At the ML-r²SCAN level, Hf2W2C3 [C2/m] shows a compression modulus of 250 GPa.
At the ML-r²SCAN level, vanadium nitride/In2AsP(001) shows a specific interface energy γi of 0.8 J m-2.
At the ML-r2SCAN+U level, the monoclinic Ba2FeO4 (111) surface [P2_1/c, no. 14] (from the bulk band edges) shows an ionization potential (IP) of 4.7 eV.
At the ML-HSE06 + SOC level, the Ga0.375Al0.625As/indium arsenide heterojunction (substrate: InP(001)) (remark: this method failed a lab check) shows a valence-band offset (Al0.625Ga0.375As minus InAs) of -0.3 eV.
At the ML-r²SCAN level, hexagonal Nb5Ge4 [P6_3/mcm, no. 193] shows a compression modulus of 177 GPa.
According to ML-r²SCAN, Ta2Nb6Mo [P-1] has an estimated band gap of 0.0 eV.
At the ML-HSE level, S0.88Ge0.12 glass (remark: a learned potential made the glass) shows an estimated electronic gap not counting tail states of 3.2 eV.
According to ML-r²SCAN, the (10-1) surface of Fr4K2Ti2O7 [P21/c] has a specific surface energy of 0.3 J m-2.
At the ML-r²SCAN level, the tetragonal NVO4 (110) surface [I4_1md, no. 109] shows an ionization potential (IP) of 7.0 eV.
At the ML-r2SCAN on a learned potential's paths level, migration of the Tc vacancy in orthorhombic Tc5Ge6N5 [I222, no. 23] (path: the easiest) shows a diffusion energy barrier of 2.8 eV.
At the ML-r²SCAN level, Ti3Rh5 on GaAs(001) shows a specific interface energy γi of 0.9 J m-2.
According to ML-PBEsol+U, cubic Sr2NbWO6 [Fm-3m, no. 225] (remark: without LO-TO splitting) has a maximum zone-center phonon frequency (no LO-TO splitting) of 787 cm-1.
At the ML-r2SCAN+rVV10 with HSE06 band edges level, single-layer germanium selenide supported on cobalt(10-10) (remark: this method failed a lab check) shows an n-type SBH of 0.8 eV.
At the ML-r2SCAN+rVV10 level, single-layer germanium monosulfide supported on aluminum(110) shows an unrelaxed separation energy per unit area of 1.1 J m-2.
According to ML-r2SCAN+rVV10 with HSE06 band edges, Fe(110) on C(111) (diamond structure) has an n-type SBH of 3.9 eV.
According to ML-r2SCAN+rVV10, Ni9Ag5Te15Pb6 [I4/mmm] has an estimated band gap of 0.0 eV.
According to ML-r²SCAN, amorphous Te57Ta27Lu16 oxide (remark: a learned potential made the glass) has a static dielectric constant of 18.
According to ML-r2SCAN+rVV10, amorphous Sn84Sr16 oxide (remark: a learned potential made the glass) has an E of 109 GPa.
At the ML-r2SCAN+rVV10 with HSE06 band edges level, a CuAl(11-2)/AgScO2(0001) stack, coincidence cell 2 (remark: this method failed a lab check) shows an n-type SBH of 1.8 eV.
According to ML-r²SCAN, orthorhombic MgRh2 [Pnma, no. 62] (remark: without LO-TO splitting) has a maximum zone-center phonon frequency (no LO-TO splitting) of 293 cm-1.
At the ML-r²SCAN level, zirconium hafnium oxide glass (Zr0.82Hf0.18O2) (remark: a learned potential made the glass) shows a static dielectric constant of 23.
At the ML-r2SCAN+D3 level, Se0.59As0.25Te0.09Al0.07 glass (remark: a learned potential made the glass) shows an estimated electronic gap not counting tail states of 1.5 eV.
According to ML-r²SCAN, Mg2Ga2PN5 [Pc] has an αV/3 at 300 K of 4 ×10⁻⁶ K⁻¹.
At the ML-r2SCANh level, monoclinic Li3Cd2GeTe7As4P [Cc, no. 9] (remark: without LO-TO splitting) shows a maximum zone-center phonon frequency (no LO-TO splitting) of 424 cm-1.